Within ML-r²SCAN, an YNb₃O₉(0 1 1) slab (P2₁/m, No. 11) (from the bulk band edges) is found to have an ionisation energy of 7.88 eV.
a Eu₂GeMoO₈(1 0 0) slab (I4̄, No. 82) (from the bulk band edges) was studied in ML-r²SCAN, where its ionisation energy equals 7.05 eV.
The (100) surface of SrP4 (P21/c) (from the bulk band edges) was studied in ML-HSE06, where its ionisation energy equals 3.25 eV.
a Mn₃Fe₄P₆O₂₄(0 1 1̄) slab (P1̄, No. 2) (from the bulk band edges) was studied in ML-HSE06, where its ionisation energy equals 7.63 eV.
Within ML-HSE06, a magnesium pyrophosphate(0 1 1) slab (Pnma, No. 62) (from the bulk band edges) is found to have an ionisation energy of 9.32 eV.
Within ML-HSE06, the (110) surface of Na2UO4 (Pbam) (from the bulk band edges) is found to have an ionisation energy of 5.92 eV.
Within ML-r²SCAN, a Ca₇Hf(BO₃)₆(1 2 1) slab (P1̄, No. 2) (from the bulk band edges) is found to have an ionisation energy of 6.23 eV.
Within ML-HSE06, a Sr₂ZnBiSb(1 0 1̄) slab (P2₁/m, No. 11) (from the bulk band edges) is found to have an ionisation energy of 3.43 eV.
Within ML-HSE06, the (100) surface of C14H11BrO2S (P21) (from the bulk band edges) is found to have an ionisation energy of 5.85 eV.
The (211) surface of Tb3Ga5O12 (Ia-3d) (from the bulk band edges) was studied in ML-r²SCAN (remark: 4f levels left out), where its ionisation energy equals 7.22 eV.
Within ML-r²SCAN, a gallium nitride(1 1 0) slab (F4̄3m, No. 216) (from the bulk band edges) is found to have an ionisation energy of 6.06 eV.
Within ML-HSE06, a silver indium sulfide(1 0 2) slab (I4̄2d, No. 122) (from the bulk band edges) is found to have an ionisation energy of 6.41 eV.